Estimates, from a fitted model

For each compound: ML-estimated shear modulus [GPa]; ML-estimated Debye temperature [kelvins]; ML-estimated enthalpy of formation [eV/atom]; ML-estimated heat conductivity [W/m·K]; ML-estimated volume per atom [Å³ per atom]
Ta2.34Ni0.66 = 92 287 -0.11 12 16.5
Na4CdN2 = 24.3 342 -0.10 3.6 18.1
GeTi = 77 473 -0.68 7.8 16.1
Re0.77Fe0.23 = 160 376 -0.01 25 13.9
Cu0.95Fe0.05 = 50.0 340 0.04 140 11.9
Y6O5 = 72 446 -2.92 15 15.5
TiVNi6 = 95 485 -0.32 24 11.5
LiNbMo = 42.5 318 0.04 33 16.6
NaBiV2O7 = 27.1 320 -2.14 1.5 14.0
Y2AlCu9 = 47.2 331 -0.25 37 14.9
Ba0.42Ni4Sb7.54Sn4.46 = 43.2 268 -0.25 17 23
Li9TbAsP3O16 = 43.1 550 -2.68 2.0 10.6
Pt0.7Co0.3 = 88 292 -0.08 50 14.0
NaLaSBrCl = 15.5 217 -2.27 0.9 27
CSi2 = 133 930 -0.13 110 12.5
Al6Co5 = 103 607 -0.51 51 12.5
Ti3Si0.4Ge0.6C2 = 133 728 -0.90 32 12.2
Fe3C2 = 99 545 0.06 14 9.0
Dy3YN4 = 124 497 -1.91 6.0 14.6
Cd0.75Zn0.25Se = 18.0 200 -0.75 3.4 27
ordered Si0.75Sn0.25O = 38.0 413 -1.96 5.6 15.4
Fe0.162Al1.99Zn0.74Mg0.08Pt0.018O4 = 103 741 -3.06 7.6 9.6
V3Co2O10 = 40.7 439 -2.06 3.1 11.5
Mn2.1Sn1.9 = 43.4 301 -0.09 8.0 18.3
ErAl0.2B1.8Pd2N = 73 340 -0.84 11 12.3
Dy2BaAl2O7 = 96 515 -3.66 2.9 12.2
C0.99B0.01 = 494 2090 -0.02 1300 5.8
Zr3.3Sn0.7 = 45.8 269 -0.39 11 23
YbGe2 = 37.0 261 -0.61 14 21
Tl2Hg5Br2O7 = 13.3 140 -0.61 0.9 19.0
C2Ge0.23Si0.77Ti3 = 138 761 -0.89 35 12.0
Au0.8Pb0.2 = 21.3 136 0.00 39 18.9